Surrogate-model predictions

crystal	system	theory	migration barrier [eV]
wurtzite GaN	Fe–vacancy pair moving on the Ga sublattice, doubly negative	ML-predicted DFT (r2SCAN)	2.18
wurtzite AlN	Sr hopping between interstitial positions, doubly positive	ML-DFT (r2SCAN)	1.16